Surrogate-model predictions

estimated HSE06 gives the first-neighbour pair formed by the W_Hf substitutional defect and one W atom in place of a host Hf atom in ferroelectric orthorhombic HfO2 a binding energy with pair and constituents neutral of 0.23 eV.